Ga₁₃Sn₃ [Amm2], (211)-oriented surface; ML-DFT (r2SCAN); adsorption energy of O by r2SCAN: -0.17 eV
MgRhIrGa [F4̄3m], (110)-oriented surface; ML-RPBE; adsorption energy of O by RPBE: 0.11 eV
PtIn₃ [I4/mmm], (110)-oriented surface; ML-DFT (r2SCAN); adsorption energy of O by r2SCAN: 0.60 eV
Fe3Ni2 [Immm], (110) surface; ML-RPBE; adsorption energy of OH by RPBE: -0.45 eV
Zn₄InCrO₇ [P6₃/mmc], (101̄0)-oriented surface; an ML model of the study of adsorption in HSE06+D4 (starting from r2SCAN's structures); adsorption energy of OH by HSE06+D4: 0.68 eV
U₆Mn₂Rh₃C₇ [I4/mmm], (001)-oriented surface; ML-DFT (r2SCAN); adsorption energy of NH3 by r2SCAN: -0.76 eV
Nb₇WB₁₆ [F222], (103)-oriented surface; ML-RPBE; adsorption energy of S by RPBE: -1.78 eV
Na2O [Fm-3m], (111) surface; an ML model of the study of adsorption in HSE06+D4 (starting from r2SCAN's structures); adsorption energy of C by HSE06+D4: 4.30 eV
LaTi₂Si₂ [I4/mmm], (211)-oriented surface; ML-RPBE; adsorption energy of CO by RPBE: -2.11 eV
Pt₂Al [Pnma], (001)-oriented surface; ML-DFT (r2SCAN); adsorption energy of Cl by r2SCAN: -1.28 eV
Sn₂GeTe₂AsS₄ [Cmcm], (130)-oriented surface; ML-RPBE; adsorption energy of CO by RPBE: -0.11 eV
ZrZnAl [F4̄3m], (110)-oriented surface; ML-RPBE; adsorption energy of H by RPBE: -0.61 eV